In0.8125Ga0.1875As0.6875P0.3125/In0.625Ga0.375As on GaAs(110) / ML-HSE06 + spin-orbit coupling (remark: this method failed a lab check) / hole barrier from the first layer into the second: -0.11 eV
GaAs1−xSbx (x = 0.5)–In0.25Ga0.75As0.75Sb0.25 heterointerface, pseudomorphic on InP(001) / ML-HSE06 + spin-orbit coupling (remark: this method failed a lab check) / hole barrier from the first layer into the second: 0.11 eV
MgSe1−xTex (x = 0.625)–GaAs1−xPx (x = 0.4375) heterointerface, pseudomorphic on Ge(110) / ML-HSE06 + spin-orbit coupling (remark: this method failed a lab check) / hole barrier from the first layer into the second: -0.36 eV
AlxGa1−xAs (x = 0.125)–GaP1−xSbx (x = 0.5) heterointerface, pseudomorphic on Si0.0625Ge0.9375(001) / ML-HSE06 + spin-orbit coupling (remark: this method failed a lab check) / hole barrier from the first layer into the second: -0.47 eV
Al0.3125Ga0.6875Sb/GaSb on InAs(001) / ML-HSE06 + spin-orbit coupling (remark: this method failed a lab check) / hole barrier from the first layer into the second: -0.14 eV
GaAs/In0.4375Ga0.5625As on InP(001) / ML-HSE06 + spin-orbit coupling (remark: this method failed a lab check) / hole barrier from the first layer into the second: 0.15 eV
AlAs1−xSbx (x = 0.4375)–InxGa1−xSb (x = 0.1875) heterointerface, pseudomorphic on InP(110) / ML-HSE06 + spin-orbit coupling (remark: this method failed a lab check) / hole barrier from the first layer into the second: -1.08 eV
CdSe–ZnxCd1−xTe (x = 0.4375) heterointerface, pseudomorphic on Zn0.125Cd0.875Se(001) / ML-HSE06 + spin-orbit coupling (remark: this method failed a lab check) / hole barrier from the first layer into the second: -0.93 eV